ML-r2SCAN gives HfAl3 on ZnO(0001) an energy per unit interface area of -3.88 J m⁻².